Approximate values from a learned model for possibly hypothetical materials (not first-principles results)

BaGaCuPtRh (P3m1)
functional: ML-r2SCAN
density: 9.02 g/cc

W2Ag3B4 (C2/m)
functional: ML-r2SCAN
density: 11.3 g/cc